Machine-learning estimates, not calculations

SiC (F-43m), +1 state of Na on the Si site paired with a Si vacancy, 3C by surrogate r2SCAN → activation energy for migration 5.41 eV